Estimates for ideal, clean interfaces

Pm-3m SmRh(110)/P63/mmc Os(0001) by ML-predicted r²SCAN+rVV10 => W_sep 3.84 J m⁻²